Surrogate-model predictions

* 3C-SiC (F-43m), S on C's site next to Te on Si's site: ML-estimated HSE06 binding energy (positive if they attract) (Fermi level at mid-gap) -2.48 eV
* β-Ga2O3 (C2/m), Si on Ga's site next to interstitial Cl: ML-estimated HSE06 binding energy (positive if they attract) (Si_Ga(+1) + Cl_i(+1) → Si_Ga–Cl_i(+2)) -0.39 eV
* α-calcium difluoride, complex formed by Ca-site Ti and an interstitial H atom: ML-predicted HSE06 binding energy (positive if they attract) (Ti_Ca(+1) + H_i(+1) → Ti_Ca–H_i(+2)) -0.07 eV
* alpha-gallium(III) nitride, complex formed by Ga-site Mn and an interstitial Cr atom: ML-estimated HSE06 binding energy (positive if they attract) (Mn_Ga(0) + Cr_i(+2) → Mn_Ga–Cr_i(+2)) 1.38 eV
* cubic Y2O3 (Ia-3), vacancy of Y next to interstitial Ni: ML-HSE06 binding energy (positive if they attract) (between neutral defects) 5.06 eV
* zinc-blende GaAs (F-43m), F on As's site next to S on As's site: ML-predicted HSE06 binding energy (positive if they attract) (F_As(0) + S_As(+1) → F_As–S_As(+1)) 0.54 eV
* alpha-Al2O3 (R-3c), interstitial Be next to interstitial K: estimated HSE06 binding energy (positive if they attract) (Be_i(+2) + K_i(+1) → Be_i–K_i(+3)) -0.57 eV
* carbon (C) (Fd$\bar{3}$m), complex formed by a P substitutional and an interstitial F atom: surrogate HSE06 binding energy (positive if they attract) (P_C(+1) + F_i(-1) → P_C–F_i(0)) 0.97 eV
* diamond cubic elemental silicon, complex formed by an In substitutional and an O substitutional: estimated HSE06 binding energy (positive if they attract) (In_Si(-1) + O_Si(+2) → In_Si–O_Si(+1)) 2.22 eV
* monoclinic HfO2 (P21/c), N on O's site next to a vacancy of Hf: ML-estimated HSE06 binding energy (positive if they attract) (between neutral defects) 4.17 eV
* alpha-quartz SiO2 (P3221), C on Si's site next to interstitial Li: ML-HSE06 binding energy (positive if they attract) (Fermi level at the conduction band's bottom) 2.07 eV
* CuAu-I ordered InGaAs$_{2}$, complex formed by an In vacancy and an interstitial Mn atom, an ordered alloy: ML-predicted HSE06 binding energy (positive if they attract) (v_In(-1) + Mn_i(+2) → v_In–Mn_i(+1)) 1.97 eV
* ceria (cerium(IV) oxide) (Fm$\bar{3}$m), complex formed by O-site C and an interstitial F atom: ML-predicted HSE06 binding energy (positive if they attract) (Fermi level at mid-gap) 1.31 eV
* zinc-blende SiGe (F-43m), interstitial N next to interstitial Na, an ordered alloy: surrogate HSE06 binding energy (positive if they attract) (Fermi level at the conduction band's bottom) 0.88 eV
* α-quartz germanium oxide, complex formed by O-site C and Ge-site Nb: estimated HSE06 binding energy (positive if they attract) (Fermi level at the conduction band's bottom) 1.37 eV
* zinc-blende InP (F-43m), As on In's site next to N on P's site: ML-predicted HSE06 binding energy (positive if they attract) (As_In(+1) + N_P(0) → As_In–N_P(+1)) 0.28 eV
* α-SnO (P4/nmm), Be on Sn's site next to Ga on Sn's site: ML-predicted HSE06 binding energy (positive if they attract) (between neutral defects) 0.2 eV
* β-trisilicon tetranitride (P6$_{3}$/m), complex formed by Si-site Ba and an interstitial H atom: surrogate HSE06 binding energy (positive if they attract) (Ba_Si(0) + H_i(+1) → Ba_Si–H_i(+1)) 1.49 eV
* wurtzite zinc(II) oxide, complex formed by Zn-site Hf and an interstitial Li atom: estimated HSE06 binding energy (positive if they attract) (Hf_Zn(+2) + Li_i(+1) → Hf_Zn–Li_i(+3)) -0.93 eV
* rock salt magnesia, complex formed by Mg-site Ca and O-site N: ML-estimated HSE06 binding energy (positive if they attract) (Ca_Mg(0) + N_O(+3) → Ca_Mg–N_O(+3)) 0.34 eV
* cubic Sc2O3 (Ia-3), N on O's site next to interstitial Mn: ML-HSE06 binding energy (positive if they attract) (N_O(-1) + Mn_i(0) → N_O–Mn_i(-1)) 0.31 eV
* h-BN (P63/mmc), Mg on B's site next to Nb on B's site: ML-predicted HSE06 binding energy (positive if they attract) (between neutral defects) 2.71 eV
* wurtzite aluminium nitride, complex formed by Al-site Mn and an Al vacancy: ML-HSE06 binding energy (positive if they attract) (Mn_Al(0) + v_Al(0) → Mn_Al–v_Al(0)) 0.72 eV